Properties predicted by machine learning for possibly hypothetical materials (not first-principles results)

We ran ML-r2SCAN+rVV10 on bilayer Co3Te2 (remark: this method failed a lab check) and found that its work of separation is 0.43 J/m².

When the Ti₂CCl₂/1L-MoSSe (S side down) contact is calculated with ML-r2SCAN+rVV10, the unrelaxed work of separation is 0.3 J/m².

We ran ML-r2SCAN+rVV10 with HSE06 band edges on a missing Bi atom in rhombohedral Bi₂TeSe₂ (R3m) (remark: further charges may be stable) and found that its transition level above valence band (0/-1) is 0.2 eV.

When a (0001)-oriented surface of rhombohedral calcium thorium selenide (CaThSe₂) (R-3m) is calculated with ML-r2SCAN, the surface energy is 0.9 J/m².

When Ge2S4F (C2) is calculated with ML-r2SCAN+rVV10, the bulk modulus is 19 GPa.

We ran ML-r2SCAN+rVV10 with HSE06 band edges on the YP(100) [Fm-3m]/TeO₂(101) [P4₁2₁2] interface (remark: this method failed a lab check) and found that its electron barrier is 1.3 eV.

When bilayer TaSeTe is calculated with ML-r2SCAN+rVV10 (remark: this method failed a lab check), the work of separation is 0.38 J/m².

We ran ML-r2SCAN on orthorhombic Zr₂Mg₄RuAg intermetallic (Amm2) and found that its plasma frequency is 3.1 eV.